ruthenium containing dissolved molybdenum at 700 kelvin; ML-r²SCAN; GB segregation free energy: -0.2 eV
gold containing dissolved boron at 450 kelvin; ML-r²SCAN; GB segregation free energy: -0.3 eV
copper containing dissolved magnesium at 850 kelvin; ML-r²SCAN; GB segregation free energy: -0.4 eV
copper containing dissolved bromine at 700 kelvin; ML-r²SCAN; GB segregation free energy: -1.1 eV
copper containing dissolved barium at 850 kelvin; ML-r²SCAN; GB segregation free energy: -2.3 eV
gold containing dissolved iodine at 750 kelvin; ML-r²SCAN; GB segregation free energy: -0.7 eV
aluminum containing dissolved fluorine at 750 kelvin; ML-r²SCAN; GB segregation free energy: -0.7 eV
iridium containing dissolved gallium at 650 kelvin; ML-r²SCAN; GB segregation free energy: -0.4 eV
molybdenum containing dissolved indium at 850 kelvin; ML-r²SCAN; GB segregation free energy: -0.9 eV
Pd in Au at 900 K; ML-r²SCAN; GB segregation free energy: -0.1 eV
Hg in Cu at 600 K; ML-r²SCAN; GB segregation free energy: -0.5 eV
copper containing dissolved selenium at 900 kelvin; ML-r²SCAN; GB segregation free energy: -0.8 eV
gold containing dissolved indium at 700 kelvin; ML-r²SCAN; GB segregation free energy: -0.2 eV
palladium containing dissolved molybdenum at 600 kelvin; ML-r²SCAN; GB segregation free energy: -0.2 eV
titanium containing dissolved tin at 600 kelvin; ML-r²SCAN; GB segregation free energy: -0.2 eV
copper containing dissolved gallium at 400 kelvin; ML-r²SCAN; GB segregation free energy: -0.2 eV
N in Ti at 900 K; ML-r²SCAN; GB segregation free energy: 0.0 eV
copper containing dissolved tellurium at 900 kelvin; ML-r²SCAN; GB segregation free energy: -0.9 eV
Li in Ta at 750 K; ML-r²SCAN; GB segregation free energy: -0.9 eV
ruthenium containing dissolved bismuth at 600 kelvin; ML-r²SCAN; GB segregation free energy: -1.0 eV
copper containing dissolved strontium at 850 kelvin; ML-r²SCAN; GB segregation free energy: -1.9 eV
platinum containing dissolved aluminum at 600 kelvin; ML-r²SCAN; GB segregation free energy: 0.0 eV
aluminum containing dissolved rhenium at 500 kelvin; ML-r²SCAN; GB segregation free energy: -0.3 eV
silver containing dissolved iodine at 650 kelvin; ML-r²SCAN; GB segregation free energy: -0.6 eV